Estimates, from a fitted model

compound | ML-estimated refractive index
SrMnV2Hg2O8: 2.19
MgGeP2: 2.95
FeMn0.7Co0.8Zn0.2O4: 2.65
Mg(HSO3)2: 1.56
Na2Cd(CO3)2 (R-3): 1.63
AgSbCo4O7: 2.21
Sc0.5Ti0.1F3.5: 1.52
Lu2CoPdO6: 2.64
Hg5F2O4: 2.27
Rb2GeCl6 (Fm-3m): 1.67
Fe2Ge3O12Sr3: 1.89
LiLaSi3O8: 1.65
Nd0.3Sm0.7YO3: 2.01
NaTlSe2: 2.89
Al0.2156Ga0.0044Fe2.57O4: 2.58
SrBr2O6: 1.69
Ca2NiP2(H2O5)2: 1.65
Cs3RbNaFe2Cl9: 1.65
Pb0.552Cd0.2457Ca0.0273Sr0.175F2: 1.67
KCdBr3: 1.82
Al1.1Ga0.9O3: 1.84
Ba2PrCu3O4.844N2.076: 2.30
Br2Cr2H10Mn2O7: 1.75
NaLa(MoO4)2: 1.96
Ba9Ge4I6Cl4: 2.28
Hg0.7Zn0.3Te: 3.27
Al4GaAgC2S4: 2.49
RbCoH3: 1.99
NiWO3: 2.49
Al0.86Ga1.14O3: 1.86
Ca6BeTl4H11N5: 2.36
CaSn(AlO3)2: 1.81